Estimated by a model fitted to DFT

LaH2(111) on top of CoGe(001) | estimated r2SCAN+rVV10 | ideal work of separation: 2.8 J/m^2